Rough figures, taken from calculations and perturbed at random

Compound & Case & Functional & Remark & Result \\
\hline
GaAs & complex formed by a lithium interstitial defect and silicon at the arsenic position (Li$_{i}$–Si$_{As}$) & approximate HSE06 hybrid DFT & - & binding energy (positive if they attract) (Si_As(-1) + Li_i(+1) → Si_As–Li_i(0)) 0.45 eV \\
baddeleyite-type HfO$_{2}$ & oxygen–hafnium divacancy (V$_{O}$–V$_{Hf}$) & approximate HSE06 hybrid DFT & v_Hf(-4) may not be converged & binding energy (positive if they attract) (v_Hf(-4) + v_O(+2) → v_Hf–v_O(-2)) 3.53 eV \\